Estimates from a network trained on simulations for real and hypothetical materials (not first-principles results)

Crystal, Symmetry, Method, Imaginary dielectric function ε2 (interband only) at 2 eV
Sc2In, I4/mmm, ML-DFT (r2SCAN), 16.9
Sr2MgPd3Sn4, P-4m2, ML-DFT (r2SCAN), 7.9
Ca5Bi3, P63/mcm, ML-DFT (r2SCAN), 11.9
Rb4LiAlAg3F13, #8, ML-DFT (r2SCAN), 0.594
SrAg2Si2, #139, ML-DFT (r2SCAN), 7.7
Ti3Au4Sn2, P-62m, ML-DFT (r2SCAN), 21.2
Sc5Fe2Au5, #12, ML-DFT (r2SCAN), 15.6
Sc4Pd2AuAl, R-3m, ML-DFT (r2SCAN), 8.8
CaYIrPd, #44, ML-DFT (r2SCAN), 15.8
VFe3IrPt19, #15, ML-DFT (r2SCAN), 32.2
LaTb2Al3Pt3, #6, ML-DFT (r2SCAN), 17.8
Er4Mg3Si2Ir12Rh3, #160, ML-DFT (r2SCAN), 26.7
Zr5Si2Sb2, Cmce, ML-DFT (r2SCAN), 15.1
Ca2Ge3Si5, #72, ML-DFT (r2SCAN), 19.8
SrNbWO6, P42/mmc, ML-DFT (r2SCAN), 0.252
Ta5Si4Ge5Rh6, #10, ML-DFT (r2SCAN), 22.0
NdBa2In2Al, #63, ML-DFT (r2SCAN), 17.2
Ca2PtGa, R3m, ML-r²SCAN+rVV10, 6.37
LaOs2PdGa4, #166, ML-DFT (r2SCAN), 17.5
YAu2PdB, #123, ML-DFT (r2SCAN), 13.9
La2ScPt7P3, #119, ML-DFT (r2SCAN), 19.7
NiB2, #58, ML-DFT (r2SCAN), 16.1
Sc2Ga4Ge, #139, ML-DFT (r2SCAN), 25.4
BaSrMgGa, #160, ML-DFT (r2SCAN), 11.3
LaScCo2Ge2, #164, ML-DFT (r2SCAN), 15.1
Ca4BiSbN, #107, ML-r²SCAN+rVV10, 0.633
TiV2Al4, #65, ML-DFT (r2SCAN), 22.1
Ca3Mg2CoCu2Zn, #123, ML-DFT (r2SCAN), 11.2
La2YPt2AgIn3, #38, ML-DFT (r2SCAN), 19.1
La8Y8GaCu2Ag2Rh, #12, ML-DFT (r2SCAN), 18.7
ZnPbSn, P-1, ML-DFT (r2SCAN), 27.7
HfZnAg, #187, ML-DFT (r2SCAN), 23.6